Estimated by a model fitted to DFT

When a Se–Zr defect pair (Se_{O}–Zr_{Hf}) in m-hafnium oxide is calculated with ML-estimated HSE06 (remark: shallow levels aren't counted), the transition level (2+/0) above Ev is 1.84 eV. We ran surrogate HSE06 on a Ge–Re defect pair (Ge_{Hf}–Re_{Zr}) in HfZrO4 (HZO) (#7) (atomically ordered alloy) (remark: shallow levels aren't counted) and found that its double donor level (2+/+) below Ec is 2.71 eV.